Estimated by a model fitted to DFT

crystal  theory  ideal work of separation [J/m²]
ScSb (100)/Mg (10-10) interface  ML-r2SCAN+rVV10  1.01